Properties predicted by machine learning for real and hypothetical materials (not first-principles results)

When a Se dopant on a P site (Se_P) in barium indium phosphide (BaIn₂P₂) (space group P6₃/mmc, No. 194) is calculated with ML-r²SCAN+rVV10 with HSE06 band edges (remark: further charges may be stable), the acceptor level (-1/0) above Ev is 0.89 eV.
We ran ML-DD-RSH-CAM on Mg on Tb's site in Tb2Ti2O5Se2 (space group I4/mmm) (remark: further charges may be stable; 4f levels left out) and found that its acceptor level (-1/0) above Ev is 0.09 eV.
We ran ML-HSE06 on an O dopant on a F site (O_F) in KAsF₆ (potassium hexafluoroarsenate) (space group R3̄m, No. 166) (remark: further charges may be stable) and found that its acceptor level (-1/0) above Ev is 4.78 eV.
When a P dopant on a Te site (P_Te) in GaTe (gallium telluride) (space group C2/m, No. 12) is calculated with ML-r²SCAN+rVV10 with HSE06 band edges (remark: further charges may be stable), the acceptor level (-1/0) above Ev is 0.06 eV.
When Sc on Gd's site in GdScO3 (space group Pnma) is calculated with ML-HSE06 (remark: further charges may be stable), the acceptor level (-1/0) above Ev is 5.51 eV.
When H in an interstitial position (Hᵢ) in Ge₂SeTe (space group R3m, No. 160) is calculated with ML-r²SCAN+rVV10 with HSE06 band edges (remark: further charges may be stable), the acceptor level (-1/0) above Ev is 0.00 eV.
We ran ML-HSE06 on a Li dopant on a Mg site (Li_Mg) in copper magnesium aluminum selenide (CuMg₂AlSe₄) (space group I4̄2m, No. 121) (remark: further charges may be stable) and found that its acceptor level (-1/0) above Ev is 0.44 eV.
We ran ML-DD-RSH-CAM on an In dopant on a Sb site (In_Sb) in BaClO₂Sb (space group Cmcm, No. 63) (remark: further charges may be stable) and found that its acceptor level (-1/0) above Ev is 2.84 eV.
When Pt on Y's site in Sr6Y2Al4O15 (space group C2) is calculated with ML-r²SCAN with HSE06 band edges (remark: further charges may be stable), the acceptor level (-1/0) above Ev is 2.65 eV.
We ran ML-HSE06 on Cr on Nb's site in AlNbMoO7 (space group P-3m1) (remark: further charges may be stable) and found that its acceptor level (-1/0) above Ev is 2.13 eV.
When a vacancy on the Ag sublattice (V_Ag) in strontium silver scandium sulfide (SrAgScS₃) (space group P2₁/m, No. 11) is calculated with ML-DD-RSH-CAM (remark: further charges may be stable), the acceptor level (-1/0) above Ev is 0.06 eV.
When an Ag dopant on a Cd site (Ag_Cd) in CdSe (cadmium selenide) (space group P6₃mc, No. 186) is calculated with ML-HSE06 (remark: further charges may be stable), the acceptor level (-1/0) above Ev is 0.47 eV.